Machine-learning estimates, not calculations

At the ML-estimated r2SCAN+rVV10 level, Ta2N(10-10) (P-31m)/LaFeO3(110) (Pnma) (remark: this method failed a lab check: work of separation) shows a work of interfacial separation of 2.6 J/m².

At the ML-estimated r2SCAN+rVV10 level, TaB2(0001) (P6/mmm)/CuBr(111)A (F-43m) (remark: this method failed a lab check: work of separation) shows a work of interfacial separation of 1.6 J/m².

According to ML-estimated r2SCAN+rVV10, Fm-3m Rh(110) on R-3m AgScO2(0001) (remark: this method failed a lab check: work of separation) has a work of interfacial separation of 2.3 J/m².

At the ML-estimated r2SCAN+rVV10 level, SrP(10-10) (P-62m)/SrF2(110) (Fm-3m) shows a work of interfacial separation of 0.9 J/m².

According to ML-estimated r2SCAN+rVV10, HfSi(001) (Pnma)/DyCl3(021) (Cmcm) (remark: this method failed a lab check: work of separation) has a work of interfacial separation of 0.7 J/m².

At the ML-estimated r2SCAN+rVV10 level, CrN(100) (Fm-3m)/OsP2(101) (Pnnm) shows a work of interfacial separation of 1.9 J/m².

At the ML-estimated r2SCAN+rVV10 level, MnS(100) (Fm-3m)/SrTe(100) (Fm-3m) shows a work of interfacial separation of 0.5 J/m².

According to ML-estimated r2SCAN+rVV10, WC(11-20) (P-6m2)/TaO2(100) (P4_2/mnm) has a work of interfacial separation of 4.6 J/m².

According to ML-estimated r2SCAN+rVV10, WC(10-10) (P-6m2)/Pd4S(110) (P-42_1c) has a work of interfacial separation of 3.6 J/m².

According to ML-estimated r2SCAN+rVV10, Cmc21 Sr2Nb2O7(010) on P4/nmm TmOI(001) has a work of interfacial separation of 0.3 J/m².

According to ML-estimated r2SCAN+rVV10, ScSi(010) (Cmcm)/Sn(100) (I4_1/amd) has a work of interfacial separation of 1.7 J/m².

At the ML-estimated r2SCAN+rVV10 level, NbC(100) (Fm-3m)/ScRh3(100) (Pm-3m) shows a work of interfacial separation of 3.4 J/m².